Estimates, from a fitted model

# ML-estimated band gap energy [electronvolts]; ML-estimated formation enthalpy [eV/atom]
Bi$_{12.5}$Sm$_{0.5}$ReO$_{25.5}$ = 2.3 -1.33
LaCr4Cu3H12 = 1.5 -0.11
Imm2 Cu2GeSe2.3S0.7 = 1.1 -0.32
MgNb$_{0.4}$Ta$_{1.6}$O$_6$ = 4.0 -3.09
Sr2TiO3Cl2 = 3.4 -3.19
YZnB$_5$O$_{10}$ = 7.0 -2.85
Cd$_{0.31}$Mn$_{0.69}$Te = 2.1 -0.51
BaSbO$_2$I = 3.3 -2.06
RbNa3Sn0.2Si0.8O4 = 4.6 -2.29
Ba$_{0.8}$Sr$_{0.2}$Lu$_2$Te$_4$ = 1.4 -1.65
Sr$_4$KP$_7$Cd$_6$ = 1.4 -0.77
InSiO = 1.7 -1.16
VNa(IO$_4$)$_2$ = 2.5 -1.10
NiSe0.98Te0.02 = 0.13 -0.39
ZrMn$_2$Te$_2$O$_2$ = 1.3 -1.73
Fe$_2$Bi$_3$Se$_7$I = 0.54 -0.35
Ca4.99Ba0.01Al6O14 = 6.2 -3.42
RbPr$_{0.05}$Ho$_{1.95}$CuS$_4$ = 2.0 -1.89
Si$_{0.6}$Dy$_3$Al$_{0.5}$Sn$_{0.4}$S$_7$ = 2.4 -1.82
Na0.8K0.2Ag2AsSe4 = 1.8 -0.34
BOF = 9.8 -2.82
Sr$_2$NCl$_{0.4}$F$_{0.6}$ = 2.4 -1.93
CuGa$_{0.1}$In$_{0.9}$Se$_2$ = 1.1 -0.52
La$_4$GaSbS$_9$ = 2.3 -1.85
In$_{0.18}$Ga$_{0.82}$N = 2.7 -0.59
SnSe$_{0.8}$O$_{0.2}$ = 0.9 -0.59
Ge$_{0.75}$Sn$_{0.25}$Bi$_4$Te$_7$ = 0.20 -0.20
LaB$_2$O$_2$ = 2.7 -2.42
Ga3Br8 = 4.4 -1.05
SrErCu₀.₉Ag₀.₁Se₃ = 2.1 -1.72
RbCeMnSe$_3$ = 1.8 -1.63
KB$_3$P$_2$Se$_{10}$ = 2.5 -0.36